Crystal, Space group, Method, Result
C10H8Br2LiN2, "Pban, no. 50", ML-r²SCAN+rVV10, valence-band hole effective mass 3.8 m0
Ge3Te2Se, "P-3, no. 147", ML-r²SCAN, high-frequency dielectric constant ε_∞ (r2SCAN) 27.8